In(101) on top of corundum-type Al2O3(0001) / ML-r²SCAN+rVV10 with HSE06 band edges / electron barrier 4.8 eV